Crystal  Space group  Case  Method  Remark  Result
K4NaCaNi6O12  P1  -  ML-r2SCAN+U  -  formation energy from the elements -1.41 eV atom⁻¹
NH4VBr3  P6_3  nitrogen monovacancy  ML-DD-RSH-CAM  further charges may be stable  (0/+) defect level above the top of the valence band 2.10 eV
Al2O3–ZrO2–SrO glass (35.1 mol% Al2O3, 41.9 mol% ZrO2, 23 mol% SrO)  -  -  ML-r2SCAN+rVV10  a learned potential made the glass  volumetric mass density 4.13 g cm⁻³
HfRhSc (103)  I4mm  -  an ML model of the study of adsorption in HSE06+D4 (starting from r2SCAN's structures)  -  adsorption energy of oxygen from HSE06 with the D4 dispersion correction -3.55 eV
BaCa2Mn6O6  P2_1/c  -  ML-DFT (r2SCAN)  -  average electron effective mass 0.88 m_0
Y2NiGa2  C2/m  -  ML-DFT (r2SCAN)  -  bulk modulus B 82 GPa
PbGe7O16  P1  germanium monovacancy  ML-r2SCAN with HSE06 band edges  further charges may be stable  (0/+) defect level above the top of the valence band 1.83 eV
scandium vanadate  P2_1/c  interstitial hydrogen  ML-r2SCAN with HSE06 band edges  further charges may be stable  acceptor ionization energy (−/0) 4.33 eV
Si0.03125Ge0.96875/Si0.3125Ge0.625Al0.0625 on Si0.75Ge0.25(001)  -  -  ML-HSE06+SOC  this method failed a lab check  hole barrier from Si0.03125Ge0.96875 into Si0.3125Ge0.625Al0.0625 0.36 eV
monolayer SnSe on RuO2(110)  -  -  ML-r2SCAN+rVV10  -  rigid work of separation 1.81 J/m²
V2Re2Al3 (103)  I4/mmm  -  ML-DFT (r2SCAN)  -  E_vac − EF 4.41 eV
MgHg2S3  Imm2  magnesium-site silver, growth conditions most conducive to defect formation  ML-r2SCAN+rVV10 with HSE06 band edges  further charges may be stable  formation energy ΔEf with the Fermi level at the center of the bandgap 0.56 eV